| compound | space group | case | functional | remark | ionization potential [eV] |
|---|---|---|---|---|---|
| LaScMoO6 | P-31c | (10-12) surface, from the bulk band edges | ML-DFT-r2SCAN | - | 7.10 |
| Ca2C | Fm-3m | (111) surface, from the bulk band edges | ML-DFT-HSE06 | - | 2.53 |
| triclinic Ba2Sn(Se4)(OH)6·6H2O (010) surface | P-1, triclinic | from the bulk band edges | ML-DFT-HSE06 | - | 5.08 |
| Al4In3RuO13 | P-1 | (1-10) surface, from the bulk band edges | ML-DFT-r2SCAN | - | 6.72 |
| triclinic NaInTeS (11-1) surface | P-1, triclinic | from the bulk band edges | ML-DFT-HSE06 | - | 5.77 |
| orthorhombic ZnAl2As2Se (001) surface | Cmc21, orthorhombic | from the bulk band edges | ML-DFT-HSE06 | - | 5.88 |
| monoclinic CaSnO3 (11-1) surface | C2/c, monoclinic | from the bulk band edges | ML-DFT-HSE06 | - | 7.22 |
| tetragonal SnTiO4 (001) surface | I41/a, tetragonal | from the bulk band edges | ML-DFT-HSE06 | - | 8.70 |
| tetragonal AgMg31O32 (113) surface | P4/mmm, tetragonal | from the bulk band edges | ML-DFT-r2SCAN | - | 3.97 |
| monoclinic C5H6N4OS (001) surface | C2/c, monoclinic | from the bulk band edges | ML-r2SCAN+rVV10 | - | 5.97 |
| orthorhombic Cs2Ba2GaBiS6 (102) surface | P212121, orthorhombic | from the bulk band edges | ML-r2SCAN+rVV10 | - | 4.65 |
| monoclinic SrNb2O6 (311) surface | C2/m, monoclinic | from the bulk band edges | ML-DFT-r2SCAN | - | 7.47 |
| monoclinic SOF2 (100) surface | P21, monoclinic | from the bulk band edges | ML-DFT-r2SCAN | - | 8.42 |
| trigonal ZnFe2O4 (01-11) surface | P3m1, trigonal | from the bulk band edges | ML-DFT-r2SCAN | - | 5.67 |
| orthorhombic La5HfMnZn9N13 (001) surface | I222, orthorhombic | from the bulk band edges | ML-DFT-r2SCAN | - | 2.95 |
| monoclinic LuY15Mo16O48 (100) surface | Cm, monoclinic | from the bulk band edges | ML-r2SCAN+U | - | 3.56 |
| hexagonal Tb3PO4Cl6 (32-50) surface | P63/m, hexagonal | from the bulk band edges | ML-DFT-HSE06 | 4f levels left out | 8.88 |
| K2CdCr2O8·2H2O | P-1 | (-121) surface, from the bulk band edges | ML-DFT-r2SCAN | - | 7.04 |
| monoclinic SO2 (001) surface | C2/m, monoclinic | from the bulk band edges | ML-r2SCAN+U+rVV10 | - | 7.54 |
| rhombohedral RbNa3Tb4S8 (10-14) surface | R-3m, rhombohedral | from the bulk band edges | ML-DFT-HSE06 | 4f levels left out | 5.56 |
| monoclinic Sr6Te5Se (100) surface | C2/m, monoclinic | from the bulk band edges | ML-DFT-HSE06 | - | 4.95 |
| monoclinic AgRuF4 (112) surface | P21/c, monoclinic | from the bulk band edges | ML-DFT-r2SCAN | - | 6.09 |
| tetragonal Na2CdSnS4 (112) surface | I-4, tetragonal | from the bulk band edges | ML-r2SCAN+rVV10 | - | 6.27 |
| orthorhombic Rb2Pd3O4 (001) surface | Fddd, orthorhombic | from the bulk band edges | ML-DFT-r2SCAN | - | 1.96 |